Q: What does ML-r2SCAN+rVV10 give for NiAl(110) in contact with LiGaO2(100) (remark: this method failed a lab check)?
A: The interface separation energy is 1.8 J m⁻².

Q: What does ML-r2SCAN+rVV10 give for Co(0001) on Y2SiO5(001) (X2 oxyorthosilicate structure) (remark: this method failed a lab check)?
A: The interface separation energy is 1.1 J m⁻².

Q: What does ML-r2SCAN+rVV10 give for NiAl(110) in contact with Si-ended La2SiO5(010) (remark: this method failed a lab check)?
A: The interface separation energy is 0.9 J m⁻².

Q: What does ML-r2SCAN+rVV10 give for Ce(001) in contact with YAlO3(100) (remark: this method failed a lab check)?
A: The interface separation energy is 1.7 J m⁻².

Q: What does ML-r2SCAN+rVV10 give for Ca(111) on Ti-ended Ti2AlN(0001) (211 MAX structure) (remark: this method failed a lab check)?
A: The interface separation energy is 2.3 J m⁻².

Q: What does ML-r2SCAN+rVV10 give for Rh(111) in contact with HfC(110) (remark: this method failed a lab check)?
A: The interface separation energy is 5.1 J m⁻².

Task: estimate the ML-r2SCAN+rVV10 result for Al3Sc(111) in contact with PtSi(111) (remark: this method failed a lab check).
Answer: interface separation energy 2.6 J m⁻²

Q: What does ML-r2SCAN+rVV10 give for Mg(0001) in contact with ThO2(110) (remark: this method failed a lab check)?
A: The interface separation energy is 0.9 J m⁻².

Task: estimate the ML-r2SCAN+rVV10 result for K(110) on VB(111) (CrB structure) (remark: this method failed a lab check).
Answer: interface separation energy 1.2 J m⁻²

Q: What does ML-r2SCAN+rVV10 give for Co(0001) on LaGaO3(120) (orthorhombic perovskite structure) (remark: this method failed a lab check)?
A: The interface separation energy is 1.5 J m⁻².

Q: What does ML-r2SCAN+rVV10 give for K(110) in contact with ε-TaN-structured TaN(10−11) (remark: this method failed a lab check)?
A: The interface separation energy is 1.0 J m⁻².

Q: What does ML-r2SCAN+rVV10 give for Rh(001) in contact with HfC(001) (remark: this method failed a lab check)?
A: The interface separation energy is 3.8 J m⁻².

Task: estimate the ML-r2SCAN+rVV10 result for TiN(001) in contact with LaInO3(100) (remark: this method failed a lab check).
Answer: interface separation energy 1.9 J m⁻²

Q: What does ML-r2SCAN+rVV10 give for CoAl(110) in contact with rutile-structured TiO2(101) (remark: this method failed a lab check)?
A: The interface separation energy is 1.6 J m⁻².

Task: estimate the ML-r2SCAN+rVV10 result for Cu(001) in contact with B-ended MgB2(0001) (remark: this method failed a lab check).
Answer: interface separation energy 4.3 J m⁻²

Q: What does ML-r2SCAN+rVV10 give for NiAl(110) in contact with PtCoO2(11−20) (remark: this method failed a lab check)?
A: The interface separation energy is 2.7 J m⁻².